Output of a DFT surrogate (not calculations)

With ML-r2SCAN, we obtain for a neutral vacant O site (VO) in Ba2PbHfO6 (No. 148) (in the oxygen-rich limit) a formation energy of 3.01 eV. Calculations on platinum silicide on alumina with ML-r2SCAN (remark: a learned potential made the glass) yield a unrelaxed work of separation of 1.50 J/m². With ML-r²SCAN+rVV10 with HSE06 band edges, we obtain for P-3m1 MgI2(01-11) on Cmcm InI(111) a valence offset (film less substrate) of -1.62 eV. Calculations on the (001) surface of GaBP2 (I-42d) (from the bulk band edges) with ML-r2SCAN yield an ionization potential of 5.43 eV. Calculations on F26H38Sc6Al2 (No. 2) with ML-r²SCAN+rVV10 yield a mean electron effective mass of 12.9 electron masses. With ML-r2SCAN, we obtain for C-doped hcp-Co at 850 K a free energy of segregation to grain boundaries of -0.54 eV. With ML-r²SCAN+rVV10, we obtain for MgInSb (No. 62) (remark: without LO-TO splitting) a highest zone-center phonon frequency of 238 cm⁻¹. With ML-r2SCAN, we obtain for ErZn12 (No. 139) a resistivity at 300 K of 9.7 μΩ cm. Calculations on antisite O on the C sublattice (OC) in C18H12N6O4Zn (No. 1) with ML-HSE06 (remark: further charges may be stable) yield a transition level above valence band (0/-1) of 3.43 eV. Calculations on CsTlCr2Cl4F4 (No. 189) with ML-r²SCAN+U yield a mean electron effective mass of 7.3 electron masses. Calculations on crystalline NiOs on amorphous Al2O3 with ML-r2SCAN (remark: a learned potential made the glass) yield a unrelaxed work of separation of 1.49 J/m². Calculations on CAl2PS2 (Cmmm) with ML-GW (G0W0 from HSE06) yield a predicted band gap of 2.06 eV. Calculations on SrSb2P2O9 (No. 166) with ML-HSE06 yield a predicted band gap of 4.67 eV. With ML-r2SCAN, we obtain for Li3Sr2IrO6 (No. 12) a predicted band gap of 0.22 eV. Calculations on RbMg2PoHS2 (No. 122) (temperature: 300) with ML-r2SCAN yield a mean lattice thermal conductivity with one isotope of each element at 300 K by the Boltzmann equation in r2SCAN of 1.30 W/(m K). With ML-r²SCAN+rVV10, we obtain for CrB-type vanadium monoboride (111) with a scandium(0001) overlayer (remark: this method failed a lab check) a work of separation of 4.01 J/m². With ML-r2SCAN, we obtain for RaCoB2 (No. 62) a bulk modulus of 73 GPa. Calculations on an iron monostannide/4H-SiC(000-1) Schottky junction with ML-r2SCAN yield an interface energy of 2.18 J/m². With ML-r2SCAN, we obtain for the LuTaGa2(10-13) surface (No. 194) a surface energy of 1.74 J/m². With ML-HSE06, we obtain for Cd2ZnSe2O (No. 36) an electronic permittivity of 5.73. With ML-r2SCAN, we obtain for CaYAl2Ag2B2 (No. 166) a plasma frequency of 4.20 eV. With ML-HSE06, we obtain for Ra5Mn3O12F (P63/m) a predicted band gap of 3.58 eV. With ML-r2SCAN, we obtain for Sc4InNi6Te4As2 (No. 194) a bulk modulus of 101 GPa. Calculations on a TaNi2(001)/Li2PdO2(001) Schottky contact with ML-r²SCAN+rVV10 with HSE06 band edges (remark: this method failed a lab check) yield an electron barrier of 1.08 eV. Calculations on glassy Te-Sb-Ge-S (31 at.% Sb, 19 at.% Ge and 7 at.% S, balance Te) with ML-HSE06 (remark: a learned potential made the glass) yield a predicted gap without tail states of 1.27 eV. Calculations on LaAgTe2 (No. 156) with ML-r²SCAN+rVV10, quasi-harmonic to first order yield a mean linear thermal expansion at 300 K by r2SCAN of 9.2 10⁻⁶/K. Calculations on yttrium oxide (110)/yttrium tantalate (010) with ML-r²SCAN+rVV10 with HSE06 band edges yield a valence offset (film less substrate) of 0.78 eV. Calculations on yttrium fluoride (101)/indium phosphide (111)B with ML-r²SCAN+rVV10 with HSE06 band edges yield a valence offset (film less substrate) of -5.95 eV. With ML-r²SCAN+rVV10 with HSE06 band edges, we obtain for a zirconium trialuminide (001)/yttrium orthoaluminate (100) Schottky contact (remark: this method failed a lab check) an electron barrier of 2.61 eV. Calculations on the Y4NiB14(001) surface (No. 128) with ML-RPBE yield an adsorption energy of O by RPBE of -2.11 eV. Calculations on a hafnium nitride (100)/zinc diarsenide (100) Schottky contact with ML-r²SCAN+rVV10 with HSE06 band edges (remark: this method failed a lab check) yield an electron barrier of 0.50 eV. Calculations on the interface of La0.5Y0.5Sc0.25In0.75O3 with BaZr0.75Sn0.25O3, (001) orientation, at the in-plane lattice constant of Ca0.5Pb0.5HfO3 with an ML model of a dielectric-dependent hybrid with spin–orbit coupling (remark: this method failed a lab check) yield a hole barrier from the first layer into the second of 0.60 eV.